Machine-learning estimates, not calculations

| formula | method | remark | work of separation [J/m²] |
|---|---|---|---|
| Im-3m W(110) on P63/mmc AuSn(10-10) | surrogate r²SCAN+rVV10 | - | 2.84 |
| Pnnm osmium diphosphide (101) with an I4/mcm Ta2Ni(110) overlayer | surrogate r²SCAN+rVV10 | this method failed a lab check: work of separation | 4.73 |
| Immm CsS(101) with a P3_121 aluminum phosphate (10-10) overlayer | surrogate r²SCAN+rVV10 | - | 0.46 |
| Pnma germanium selenide (100) with a Cmcm BaCu4S3(011) overlayer | surrogate r²SCAN+rVV10 | - | 0.48 |
| P4_2/mnm germanium dioxide (100) with a P6_3/mmc vanadium aluminum carbide (0001) overlayer | surrogate r²SCAN+rVV10 | this method failed a lab check: work of separation | 4.18 |
| Fm-3m palladium(100) with a P4_2/mnm ruthenium dioxide (101) overlayer | surrogate r²SCAN+rVV10 | - | 2.32 |
| Fd-3m LaRu2(100) with an Im-3m tungsten(111) overlayer | surrogate r²SCAN+rVV10 | - | 4.86 |
| Fm-3m holmium arsenide (100) with a Fddd titanium disilicide (001) overlayer | surrogate r²SCAN+rVV10 | - | 1.58 |
| P6/mmm YCo5(10-10) with a Fm-3m vanadium dihydride (111) overlayer | surrogate r²SCAN+rVV10 | - | 2.95 |
| I4/mmm Sr4P2O(101) with a R-3c aluminum fluoride (0001) overlayer | surrogate r²SCAN+rVV10 | - | 1.87 |
| Fm-3m lutetium monosulfide (100) with a Pnma Ir2Si(001) overlayer | surrogate r²SCAN+rVV10 | - | 2.84 |
| P6_3mc gallium nitride (10-10) with a Fm-3m tantalum nitride (100) overlayer | surrogate r²SCAN+rVV10 | this method failed a lab check: work of separation | 2.52 |
| R-3m Bi3Se4(0001) with a P6_422 tantalum disilicide (0001) overlayer | surrogate r²SCAN+rVV10 | - | 1.38 |
| Fm-3m Tl2PtCl6(100) on C2/m HgCdO2(11-1) | surrogate r²SCAN+rVV10 | - | 0.43 |
| Pnma lanthanum lutetium oxide (100) with a P6_3/mmc zirconium(0001) overlayer | surrogate r²SCAN+rVV10 | this method failed a lab check: work of separation | 2.18 |
| F-43m silicon carbide (110) with a Pm-3m TiRu(111) overlayer | surrogate r²SCAN+rVV10 | this method failed a lab check: work of separation | 3.91 |